PaScSnZn in Pmmm, No. 47
functional: ML-r2SCAN meta-GGA
longitudinal acoustic velocity: 4.1 km s⁻¹

In5La6Si in Cmmm, No. 65
functional: ML-r2SCAN meta-GGA
longitudinal acoustic velocity: 3.4 km s⁻¹

MgGa2In2 in P-3m1
functional: ML-r2SCAN meta-GGA
longitudinal acoustic velocity: 3.2 km s⁻¹

S2Sn3Te in P3m1, No. 156
functional: ML-r²SCAN+rVV10
longitudinal acoustic velocity: 3.5 km s⁻¹

Li5SbTe in I41md, No. 109
functional: ML-r²SCAN+rVV10
longitudinal acoustic velocity: 4.2 km s⁻¹

FeIr2Zr in Fm-3m, No. 225
functional: ML-r2SCAN meta-GGA
longitudinal acoustic velocity: 4.6 km s⁻¹

Gd3OPTe2 in Pnma, No. 62
functional: ML-r2SCAN meta-GGA
longitudinal acoustic velocity: 3.8 km s⁻¹

AuC2SiV4 in P-31m, No. 162
functional: ML-r2SCAN meta-GGA
longitudinal acoustic velocity: 6.5 km s⁻¹

Pd3Ti2Y6Zn4 in Cm, No. 8
functional: ML-r²SCAN+rVV10
longitudinal acoustic velocity: 4.3 km s⁻¹

Ca4HfO6 in R-3c, No. 167
functional: ML-r2SCAN meta-GGA
longitudinal acoustic velocity: 5.9 km s⁻¹

Sr2Ni3Si in P-6m2
functional: ML-r2SCAN meta-GGA
longitudinal acoustic velocity: 4.5 km s⁻¹

ordered AgIn0.5Al0.5O2 in R-3m, No. 166
functional: ML-r2SCAN meta-GGA
longitudinal acoustic velocity: 5.4 km s⁻¹

AuGa3Sr2 in Pmm2, No. 25
functional: ML-r2SCAN meta-GGA
longitudinal acoustic velocity: 3.7 km s⁻¹

Zr3BiLa in Aem2
functional: ML-r²SCAN+rVV10
longitudinal acoustic velocity: 4.0 km s⁻¹

SnVRhPt in Pmmm
functional: ML-r2SCAN meta-GGA
longitudinal acoustic velocity: 4.9 km s⁻¹

Y4Cr7NiTe9 in Pmma
functional: ML-r2SCAN meta-GGA
longitudinal acoustic velocity: 3.9 km s⁻¹

CCu5Ge2V2 in Pna21, No. 33
functional: ML-r2SCAN meta-GGA
longitudinal acoustic velocity: 5.6 km s⁻¹

CoIn4La11RhRu in R3m, No. 160
functional: ML-r2SCAN meta-GGA
longitudinal acoustic velocity: 3.2 km s⁻¹

Ag3BrCrO4 in P4/nmm, No. 129
functional: ML-r2SCAN meta-GGA
longitudinal acoustic velocity: 3.4 km s⁻¹

Hg3La2 in Immm, No. 71
functional: ML-r2SCAN meta-GGA
longitudinal acoustic velocity: 2.8 km s⁻¹

Mo3Si7Sr in R-3c, No. 167
functional: ML-r2SCAN meta-GGA
longitudinal acoustic velocity: 7.6 km s⁻¹

Pd2Ti3 in P4/mmm, No. 123
functional: ML-r2SCAN meta-GGA
longitudinal acoustic velocity: 5.4 km s⁻¹

O5Ru2 in C2/c, No. 15
functional: ML-r2SCAN meta-GGA
longitudinal acoustic velocity: 7.0 km s⁻¹

Ag3Ti5 in P4/nmm, No. 129
functional: ML-r2SCAN meta-GGA
longitudinal acoustic velocity: 5.1 km s⁻¹

Ba3CaMg7Ag7 in P4/nmm
functional: ML-r2SCAN meta-GGA
longitudinal acoustic velocity: 3.3 km s⁻¹

Ag7B3 in P63mc, No. 186
functional: ML-r2SCAN meta-GGA
longitudinal acoustic velocity: 4.2 km s⁻¹

NScY in P-62m, No. 189
functional: ML-r2SCAN meta-GGA
longitudinal acoustic velocity: 6.4 km s⁻¹

Mo2N3Ti5 in R-3m, No. 166
functional: ML-r2SCAN meta-GGA
longitudinal acoustic velocity: 7.7 km s⁻¹

CrDy3IrRh2Sn3Zn5 in P-62m, No. 189
functional: ML-r2SCAN meta-GGA
longitudinal acoustic velocity: 4.1 km s⁻¹

Ca7Ge3N2 in P4/mmm
functional: ML-r2SCAN meta-GGA
longitudinal acoustic velocity: 5.9 km s⁻¹

InSeSrTe2Y in Cmcm, No. 63
functional: ML-r²SCAN+rVV10
longitudinal acoustic velocity: 3.5 km s⁻¹

Ga3IrSi2Y3 in P-62m, No. 189
functional: ML-r2SCAN meta-GGA
longitudinal acoustic velocity: 5.3 km s⁻¹